Crystal	Space group	Case	Functional	Remark	Result
CeTiO4	I41/a	at 300 K	ML-r2SCAN+U	-	lattice thermal conductivity 5 W m-1 K-1
Y3In2Cu6AuC3	Pmmm	-	ML-r2SCAN	-	v_t 2.7 km/s
orthorhombic MoBiCaNaO₆	Pna2₁	-	ML-r2SCAN	-	isochoric specific heat capacity (298 K) 0.43 J/(g K)
triclinic MnMo₂F₁₂	P-1	-	ML-r2SCAN+rVV10 shifted to the HSE06 gap	-	direct absorption coefficient at 589 nm 0 per μm
triclinic W₄Sn₆Ag₃In₃Ti₆Ca₃	P1	-	ML-r2SCAN	-	cohesion energy 4.3 eV atom⁻¹
SrCaAl4Te8	P422	-	ML-r2SCAN+rVV10	-	energy separation ΔE to the next valence band 0.01 eV
monoclinic Ag₂GeF₆	C2/c	-	ML-r2SCAN	-	r2SCAN gap without SOC 2.1 eV
MnY2HfS6	P63cm	-	ML-r2SCAN shifted to the HSE06 gap	-	birefringence (λ = 589 nm) 0.10
tetragonal MoScIn₂O₆	I4/mmm	-	ML-r2SCAN+U	-	Debye sound velocity v_D 3.8 km/s
monoclinic Sn₅BaTe₆	C2/m	300 K	ML-r2SCAN+rVV10	-	4ph percentage of the scattering rate of heat-carrying modes 20
BaCa4U3O14	P1	-	ML-r2SCAN shifted to the HSE06 gap	-	ν_d 28
tetragonal Pb₂ZrTiO₆ (110) [perovskite (100)] covered by orthorhombic CrB (010)	-	-	ML-r2SCAN+rVV10 with HSE06 band edges	this method failed a lab check	Schottky barrier Φ_p 2.6 eV
Cr2AsBi6	C2/m	-	ML-r2SCAN+rVV10	-	plasmonic figure of merit −ε′/ε″ at 633 nm 0.1
monoclinic Co₂Cr₆Mn₃Ge₃O₂₀	P2₁/m	300 K	ML-r2SCAN+U	-	median lifetime of heat-carrying phonons 21 ps
orthorhombic CrMg₂O₄	Imma	-	ML-r2SCAN+U	-	reflectance R (hν < E_g) 0.13
hexagonal Ni₅Ru₂Hf₃Sb₅	P6/mmm	-	ML-r2SCAN	-	abs((N_↑ − N_↓)/(N_↑ + N_↓)) at E_F 3 %